Learned estimates of DFT results for known or invented materials (not simulated directly).

compound  space group  case  functional  remark  result
BaMgBiI  I-4m2, no. 119  (107) face, from the bulk band edges  ML-r²SCAN+rVV10  -  ionisation energy 3.98 eV
magnesium thioaluminate  I-4, no. 82  (100) face  ML-r2SCAN meta-GGA  -  surface formation energy 0.73 J/m2
stack of two Ta2AgF12 monolayers  -  -  ML-r²SCAN+rVV10  this method failed a lab check  separation work 0.259 J/m2
Ca5Y2ZnNi3O12  P-1  Ni migration by the interstitial mechanism, charge: 2, path: the easiest  ML-HSE06 on a learned potential's paths  -  migration barrier 1.11 eV
L12 ScRh3(100)/half-Heusler NdPdBi(110) interface  -  -  ML-r²SCAN+rVV10 with HSE06 band edges  this method failed a lab check; 4f levels left out  Schottky barrier Φ_n 0.30 eV
ferrous disulfide  Pnnm, no. 58  As-on-S substitution, defect formation energy minimized over growth conditions  ML-r²SCAN with HSE06 band edges  further charges may be stable  defect formation energy at mid-gap 1.00 eV
CsSr2Br5  Immm, no. 71  -  ML-r²SCAN+rVV10  -  hole effective mass 3.06 m₀
Ca5Co2Ga  P4/nnc  -  ML-r2SCAN meta-GGA  -  compression modulus 32.2 GPa
Ni3Cu  R-3m, no. 166  -  ML-r2SCAN meta-GGA  -  predicted band gap E_g 0.00 eV
In0.1875Ga0.8125As0.5625P0.4375/In0.3125Ga0.6875As0.9375P0.0625 heterojunction, (001) orientation, at the in-plane lattice constant of GaAs  -  -  ML-HSE06 with spin–orbit coupling  this method failed a lab check  valence band offset ΔE_v (positive if lower in In0.3125Ga0.6875As0.9375P0.0625) -0.27 eV
Te5H8Se6O5  P4/mmm, no. 123  -  ML-r²SCAN+rVV10  -  shear elastic modulus 12.8 GPa
GdFe3B12Ru3  P3m1, no. 156  -  ML-r2SCAN meta-GGA  -  shear elastic modulus 184 GPa